Estimated by a model fitted to DFT

{"formula": "monoclinic HfO2", "case": "nearest-neighbor pair of an O_i interstitial and phosphorus replacing a hafnium atom", "xc": "surrogate HSE06", "remark": "shallow levels aren't counted", "(+3/+2) level measured from the valence band maximum [eV]": 0.71}